Calculated results with some random noise added

approximate HSE06 run on baddeleyite-type HfO2, Zr_Hf substitutional defect with an extra Cu atom between lattice sites as its nearest neighbour finished: complex binding energy for total charge +3 = -0.35 eV
approximate HSE06 run on β-Ga2O3, Li at a site normally held by Ga directly beside Ca on the Ga sublattice finished: binding energy associated with Ca_Ga(-1) + Li_Ga(+1) → Ca_Ga–Li_Ga(0) = 1.72 eV
approximate HSE06 run on zinc-blende BN, complex of carbon on the boron site and carbon in place of one boron atom finished: fixed-charge binding energy for C_B(0) + C_B(+1) → C_B–C_B(+1) = 0.84 eV
approximate HSE06 run on 4H-SiC, Ga on Si's site next to Sc on Si's site finished: neutral binding energy = 1.01 eV
approximate HSE06 run on wurtzite ZnO, nearest-neighbor pair of sulfur substituting for oxygen and magnesium at a zinc site finished: binding energy (positive if they attract) (Mg_Zn(0) + S_O(0) → Mg_Zn–S_O(0)) = -0.14 eV
approximate HSE06 run on Si-I, single C atom replacing Si with one Co atom in an interstitial position as its nearest neighbour finished: binding energy of the pair in charge state 0 = 0.22 eV
approximate HSE06 run on Hf0.5Zr0.5O2 in hafnia's polar orthorhombic form, with Hf and Zr in alternate (001) planes, F at an O site beside C on the O site finished: defect-pair binding energy for C_O(-2) + F_O(-1) → C_O–F_O(-3) = 0.17 eV
approximate HSE06 run on wurtzite AlN, Sc on the Al sublattice paired with the V_N defect at nearest-neighbour distance finished: binding energy (positive if they attract) (Sc_Al(0) + v_N(+1) → Sc_Al–v_N(+1)) = 1.28 eV
approximate HSE06 run on α-Al2O3, nearest-neighbor pair of Zn in place of one Al atom and Ga on the Al site finished: neutral-state association energy = 0.21 eV
approximate HSE06 run on α-quartz SiO2, F interstitial beside a Zr_Si substitution (remark: Zr_Si–F_i can rearrange into a lower defect; F_i can rearrange into a lower defect) finished: neutral binding energy = 0.75 eV
approximate HSE06 run on molybdenite (MoS2) in P63/mmc, carbon on the sulfur site paired with nitrogen replacing a sulfur atom finished: binding energy evaluated at mid-gap = 0.7 eV
approximate HSE06 run on diamond, Al on C's site next to O on C's site finished: pair binding energy (Al_C(0) + O_C(+1) → Al_C–O_C(+1)) = 4.75 eV
approximate HSE06 run on rhombohedral LaAlO3 in R-3c, N_O substitutional defect and substitutional F on the O site on neighbouring sites (remark: the host may rearrange around F_O–N_O(+2)) finished: binding energy of the pair in charge state +2 = -0.27 eV
approximate HSE06 run on crystalline InGaZnO4, with Ga and Zn ordered in rows, first-neighbour pair formed by substitutional Al on the Ga site and an extra H atom between lattice sites finished: binding energy (positive if they attract) (Al_Ga(0) + H_i(+1) → Al_Ga–H_i(+1)) = 0.26 eV
approximate HSE06 run on rutile TiO2, Mg replacing a Ti atom next to Nb replacing a Ti atom (remark: sensitive to the host's soft mode; the host may rearrange around Mg_Ti–Nb_Ti(+1)) finished: binding energy (Fermi level at the host's own trapped hole's level) = 0.25 eV
approximate HSE06 run on zinc-blende GaAs, complex of As on the Ga sublattice and one Te atom in place of a host As atom at nearest-neighbour separation finished: binding energy of the pair in charge state +1 = 0.8 eV
approximate HSE06 run on sphalerite (ZnS), chlorine on the sulfur site next to a hydrogen atom at an interstitial site finished: binding energy for E_F pinned at the conduction band's bottom = 1.07 eV
approximate HSE06 run on wurtzite GaN in P63mc, Ca_Ga-Li_Ga pair finished: binding energy (positive if they attract) (Ca_Ga(-1) + Li_Ga(-1) → Ca_Ga–Li_Ga(-2)) = 0.07 eV
approximate HSE06 run on monoclinic ZrO2 in P21/c, Sr_Zr-H_i complex finished: binding energy (positive if they attract) (Sr_Zr(-2) + H_i(+1) → Sr_Zr–H_i(-1)) = 0.61 eV
approximate HSE06 run on 2H-WS2, C in place of one S atom next to N substituting for S finished: binding energy (positive if they attract) (between neutral defects) = 0.88 eV